Estimated by a model fitted to DFT

Co(111) (Fm-3m)/WC(10-10) (P-6m2) was studied in surrogate r2SCAN+rVV10, where its W_sep equals 4.94 J/m².

Within surrogate r2SCAN+rVV10, I4/mmm MoSi2(110) on Fm-3m NaF(100) (remark: this method failed a lab check: work of separation) is found to have a W_sep of 0.56 J/m².

Within surrogate r2SCAN+rVV10, Ti3Al(10-10) (P6_3/mmc)/HoMg(100) (Pm-3m) is found to have a W_sep of 2.68 J/m².